| Compound | Space group | Functional | Double refraction at long wavelengths |
|---|---|---|---|
| Rb₃NaW₂O₈ (rubidium sodium tungsten oxide) | P3̄m1 | ML-r2SCAN shifted to the HSE06 gap | 0.031 |
| Cs(AsF6)F | Pnma | ML-r2SCAN shifted to the HSE06 gap | 0.070 |
| CuSc₂O₄ (copper scandium oxide) | Pnma | ML-r2SCAN shifted to the HSE06 gap | 0.120 |
| NaMgV2O4 | P-1 | ML-r2SCAN+U shifted to the HSE06 gap | 1.03 |
| Tl₂Cd₂F₇ (thallium cadmium fluoride) | P2/c | ML-r2SCAN+U+rVV10 shifted to the HSE06 gap | 0.109 |
| C₁₂H₁₀I₃N₂Sb | P1̄ | ML-r2SCAN+rVV10 shifted to the HSE06 gap | 0.40 |
| Mg2HfSe4 | P4122 | ML-r2SCAN shifted to the HSE06 gap | 0.0130 |
| Cr₂MnSiF₈ | Iba2 | ML-r2SCAN+U shifted to the HSE06 gap | 0.0269 |
| K3Tm3TiS8 | R-3m | ML-r2SCAN shifted to the HSE06 gap | 0.200 |
| Ga₂Se₅ (gallium selenide) | Cc | ML-r2SCAN+rVV10 shifted to the HSE06 gap | 0.44 |
| Ge₁₆H₁₈ClN₃O | P1̄ | ML-r2SCAN+rVV10 shifted to the HSE06 gap | 0.157 |
| Ba2WVS6 | C2/m | ML-r2SCAN shifted to the HSE06 gap | 0.71 |